crystal & theory & remark & electron barrier [eV] \\
\hline
Fm-3m Co2MnSi(110) on R-3m B(01-12) & ML-r2SCAN+rVV10 with HSE06 band edges & this method failed a lab check & 1.40 \\
orthorhombic YF$_3$(010) contacted by tetragonal NbPd$_3$(001) & ML-r2SCAN+rVV10 with HSE06 band edges & this method failed a lab check & 3.18 \\